Machine-learning estimates for real and hypothetical materials

compound, symmetry, system, functional, remark, result
GaScBi2O6, P2_1/c, -, ML-DFT-r2SCAN, -, electron effective mass 0.72 m₀
Zn4V6Al10Sc9Ge6, C2/m, -, ML-DFT-r2SCAN, -, plasma frequency 1.45 eV
TiSr24Ge7O40, Imm2, "Ge interstitial, under the most favorable growth conditions for the defect", ML-r²SCAN with HSE06 band edges, further charges may be stable, ΔHf (EF = E_VBM + Eg/2) 3.01 eV
Ag3PdF6, P21/c, -, ML-DFT-r2SCAN, -, hole effective mass mp* 4.5 m₀
amorphous Fe83Y17 oxide, -, -, ML-DFT-r2SCAN, a learned potential made the glass, low-frequency dielectric constant 16.2
Sn4Zn3Be2Te9, Fmm2, -, ML-DFT-HSE06, -, ΔEf -0.37 eV atom⁻¹
Mo3Ta2ScN4, P-3m1, -, "ML-r²SCAN, quasi-harmonic to first order", -, αV/3 at room temperature (r2SCAN) 5.6 ppm/°C
Co4Ti3ZnSb4, P-43m, -, ML-DFT-r2SCAN, -, estimated bandgap energy 0.00 eV
VTi2, P-1, -, ML-DFT-r2SCAN, -, plasma frequency 2.48 eV
TaI2Cl2, Immm, P-for-Cl substitution, ML-DFT-HSE06, further charges may be stable, (+1/0) donor level above the valence band 0.62 eV
Cu (111)/Zr-terminated Zr2SnC (0001), -, -, ML-r²SCAN+rVV10, this method failed a lab check, work of separation 3.91 J m-2
"largely disordered CoNi/HfO2 interface, interfacial oxygen 2 nm⁻²", -, -, ML-DFT-r2SCAN, a learned potential made the glass, unrelaxed work of separation 2.22 J m-2
C26H36N2O10Zn, C2, -, ML-r²SCAN+rVV10, -, elastic shear modulus 6.7 GPa
Mn5DyLi3Si2B12, P4/mmm, -, ML-DFT-r2SCAN, -, compression modulus 128 GPa
Cu2MnGa, Fm-3m, -, ML-PBEsol + spin-orbit coupling, -, intrinsic resistivity at 300 K 9.2 micro-ohm cm
"Pb3Ta/Al2O3 interface, interfacial oxygen 2 nm⁻²", -, -, ML-DFT-r2SCAN, a learned potential made the glass, unrelaxed work of separation 1.05 J m-2
Cr11Fe76Zr13 glass, -, -, ML-DFT-r2SCAN, a learned potential made the glass, ΔE_form 0.16 eV atom⁻¹
Ba3As2S6, R3c, -, ML-DFT-r2SCAN, -, compression modulus 28.8 GPa
diamond (111)/Mn5Ge3 interface, -, -, ML-DFT-r2SCAN, -, interfacial energy σ 4.25 J m-2
Hf0.59Mg0.25La0.16O1.67 glass, -, -, ML-r²SCAN+rVV10, a learned potential made the glass, density 7.75 g/cm3
amorphous Sr53Ta22Y16Al9 oxide, -, -, ML-r²SCAN+rVV10, a learned potential made the glass, density 5.40 g/cm3
VN on ZnO(0001), -, -, ML-DFT-r2SCAN, -, interfacial energy σ -0.84 J m-2
Al3Ir2AuZr2Hf, Amm2, -, ML-DFT-r2SCAN, -, plasma frequency 3.28 eV
Ir2YB2N, I4/mmm, -, ML-DFT-r2SCAN, -, ΔEf -1.00 eV atom⁻¹